Surrogate-model predictions

crystal, method, remark, work per unit area to separate the interface into two free surfaces [J/m^2]
Cmcm ZrTe5(010) grown on P63/mmc Ru(0001), surrogate r2SCAN+rVV10, -, 1.47
Cmcm Nb2B3(010) on Fm-3m PtSn2(110), surrogate r2SCAN+rVV10, -, 2.78
Pm-3m ScAl3(100) on C2/m Al2O3(100), surrogate r2SCAN+rVV10, this method failed a lab check: work of separation, 0.71
P63/mmc Pt2Si3(0001) grown on P-3m1 MgAl2C2(10-11), surrogate r2SCAN+rVV10, this method failed a lab check: work of separation, 2.09
P6/mmm HfB2(10-11) grown on Im-3m Ta(100), surrogate r2SCAN+rVV10, -, 4.13
F-43m YPtSb(110) on Fm-3m CeO2(110), surrogate r2SCAN+rVV10, -, 1.5
C2/m TaSb2(001) grown on P63/mmc Ta2GaC(0001), surrogate r2SCAN+rVV10, -, 4.27
Pna21 BeSiN2(010) grown on P-31m Li2ZrF6(10-10), surrogate r2SCAN+rVV10, -, 1.63
Pm-3n V3Si(100) grown on R-3m BaNiF6(11-20), surrogate r2SCAN+rVV10, this method failed a lab check: work of separation, 3.62
Im-3m Na(110) grown on P63/mmc V2AlC(10-10), surrogate r2SCAN+rVV10, -, 0.94
Fm-3m Rb2S(110) grown on Pnma Ca2GeO4(010), surrogate r2SCAN+rVV10, -, 0.78
Im-3m Na(110) grown on P6/mmm YGa2(0001), surrogate r2SCAN+rVV10, -, 1.36